Estimated by a model fitted to DFT

4H-silicon carbide, Sn incorporated on the C sublattice next to In incorporated on the Si sublattice by ML-predicted HSE06 (remark: shallow levels aren't counted) -> (+1/+2) charge transition level above the VBM 0.11 eV
w-aluminum nitride, P incorporated on the Al sublattice next to Hf incorporated on the Al sublattice by ML-HSE06 (remark: shallow levels aren't counted) -> (−2/−1) charge transition level above the VBM 5.24 eV
α-alumina, P incorporated on the O sublattice next to Ga incorporated on the Al sublattice by ML-estimated HSE06 (remark: shallow levels aren't counted) -> (−3/−1) charge transition level above the VBM 7.76 eV
monoclinic hafnium oxide, Sn incorporated on the Hf sublattice next to Mn incorporated on the Hf sublattice by ML-predicted HSE06 (remark: shallow levels aren't counted) -> (0/+1) charge transition level above the VBM 1.12 eV
rutile GeO2 (space group P42/mnm), F on O's site next to interstitial Co by ML-predicted HSE06 (remark: shallow levels aren't counted) -> (+2/+3) charge transition level above the VBM 1.83 eV
monoclinic HZO (space group #7), interstitial Mn next to an O vacancy, chemically ordered alloy by ML-HSE06 (remark: shallow levels aren't counted) -> (+1/+2) charge transition level above the VBM 3.57 eV
Si2N2O (space group Cmc21), vacancy of Si next to interstitial K by estimated HSE06 (remark: shallow levels aren't counted) -> (−3/−2) charge transition level above the VBM 3.97 eV
ceria (CeO2) (space group Fm-3m), Cd on Ce's site next to Si on Ce's site by ML-HSE06 (remark: shallow levels aren't counted) -> (+1/+2) charge transition level above the VBM 0.45 eV
diamond cubic Si (space group Fd-3m), interstitial Cl next to interstitial Mn by surrogate HSE06 (remark: shallow levels aren't counted) -> (0/+1) charge transition level above the VBM 0.75 eV
monoclinic zirconia (space group #14), In incorporated on the Zr sublattice next to B incorporated on the Zr sublattice by ML-predicted HSE06 (remark: shallow levels aren't counted) -> (−2/0) charge transition level above the VBM 1.37 eV
tetragonal zirconium silicate (space group #141), Re incorporated on the Zr sublattice next to Mo incorporated on the Si sublattice by surrogate HSE06 (remark: shallow levels aren't counted) -> (−1/0) charge transition level above the VBM 5.18 eV
beta-silicon nitride, interstitial vanadium next to interstitial Mn by ML-HSE06 (remark: shallow levels aren't counted) -> (0/+1) charge transition level above the VBM 3.54 eV
tetragonal hafnium silicate (space group #141), Zr incorporated on the Hf sublattice next to Ge incorporated on the Si sublattice by ML-HSE06 (remark: shallow levels aren't counted) -> (−3/−2) charge transition level above the VBM 6.79 eV
monoclinic gallium oxide, Sn incorporated on the Ga sublattice next to Ag incorporated on the Ga sublattice by ML-predicted HSE06 (remark: shallow levels aren't counted) -> (−1/0) charge transition level above the VBM 1.56 eV
α-quartz SiO2 (space group P3221), B on Si's site next to Sr on Si's site by ML-predicted HSE06 (remark: shallow levels aren't counted) -> (−3/−2) charge transition level above the VBM 5.01 eV
zincblende gallium arsenide, Se incorporated on the As sublattice next to Re incorporated on the Ga sublattice by ML-HSE06 (remark: shallow levels aren't counted) -> (+1/+2) charge transition level above the VBM 0.16 eV
zincblende gallium antimonide, native Sb interstitial next to Ti incorporated on the Ga sublattice by ML-estimated HSE06 (remark: shallow levels aren't counted) -> (+1/+2) charge transition level above the VBM 0.13 eV
2H-MoS2 (space group P63/mmc), P on S's site next to Sn on Mo's site by surrogate HSE06 (remark: shallow levels aren't counted) -> (−3/−2) charge transition level above the VBM 1.28 eV
tungstenite (tungsten disulfide) (space group #194), Sn incorporated on the W sublattice next to P incorporated on the S sublattice by ML-estimated HSE06 (remark: shallow levels aren't counted) -> (−2/−1) charge transition level above the VBM 0.81 eV
B4 zinc oxide, N incorporated on the O sublattice next to Ca incorporated on the Zn sublattice by ML-predicted HSE06 (remark: shallow levels aren't counted) -> (−1/0) charge transition level above the VBM 1.76 eV
antiferrodistortive strontium titanate, Fe incorporated on the Ti sublattice next to As incorporated on the O sublattice by ML-HSE06 (remark: shallow levels aren't counted) -> (−2/−1) charge transition level above the VBM 2.2 eV
zincblende boron nitride, Re incorporated on the B sublattice next to Nb incorporated on the B sublattice by ML-predicted HSE06 (remark: shallow levels aren't counted) -> (+3/+4) charge transition level above the VBM 1.29 eV
cubic scandium oxide, interstitial Mn next to Re incorporated on the Sc sublattice by surrogate HSE06 (remark: shallow levels aren't counted) -> (−2/−1) charge transition level above the VBM 5.28 eV
rhombohedral LaAlO3 (space group R-3c), Hf on Al's site next to Mo on La's site by ML-HSE06 (remark: shallow levels aren't counted) -> (+2/+3) charge transition level above the VBM 2.26 eV